Machine-learning estimates, not calculations

We ran ML-HSE06 on C on N's site next to Y on Ga's site in wurtzite GaN (space group P63mc) and found that its binding energy E_b (C_N^••• + Y_Ga^× + 2 h⁺ ⇌ (C_N–Y_Ga)^•••••, > 0 is attractive) is 0.85 eV.

When a F–Ca defect pair (F_O–Ca_Ti) in anatase (titania) is calculated with ML-predicted HSE06, the binding energy E_b (n-type limit, E_F = E_c, > 0 is attractive) is 0.39 eV.

We ran estimated HSE06 on B on Hf's site next to Be on Hf's site in HfZrO4 (space group Pc) (an ordered alloy) and found that its binding energy E_b (B_Hf′ + Be_Hf^× ⇌ (B_Hf–Be_Hf)′, > 0 is attractive) is 1.24 eV.

When C on F's site next to Ge on Ca's site in CaF2 (space group Fm-3m) is calculated with surrogate HSE06, the binding energy E_b (C_F^× + Ge_Ca^× ⇌ (C_F–Ge_Ca)^×, > 0 is attractive) is 3.77 eV.

When Ga on Al's site next to Nb on Al's site in wurtzite AlN (space group P63mc) is calculated with ML-estimated HSE06, the binding energy E_b (Ga_Al^× + Nb_Al′′ ⇌ (Ga_Al–Nb_Al)′′, > 0 is attractive) is 0.12 eV.

We ran estimated HSE06 on I on N's site next to interstitial K in beta-Si3N4 (space group P63/m) and found that its binding energy E_b (I_N^× + K_i^• ⇌ (I_N–K_i)^•, > 0 is attractive) is 0.66 eV.

When N on O's site next to a vacancy of Cu in Cu2O (space group Pn-3m) is calculated with ML-estimated HSE06, the binding energy E_b (N_O^× + V_Cu′ ⇌ (N_O–V_Cu)′, > 0 is attractive) is 0.35 eV.

We ran surrogate HSE06 on N on S's site next to interstitial O in 2H-MoS2 (space group P63/mmc) and found that its binding energy E_b (N_S′ + O_i^× ⇌ (N_S–O_i)′, > 0 is attractive) is 0.48 eV.